Mg2NiAl2B (C2/m, No. 12) was studied in ML-HSE06, where its formation energy equals -0.18 eV/atom.
Within ML-r2SCAN, BeZrPON3 (P2_1/m, No. 11) is found to have a bulk modulus of 213 GPa.
Within ML-r²SCAN, from the Fermi surface, YHf2Sc3Zn2C4 (I4/mmm, No. 139) is found to have a mean plasma frequency of 2.84 eV.
MgZn5 (Immm) was studied in ML-r2SCAN, where its estimated band gap equals 0.00 eV.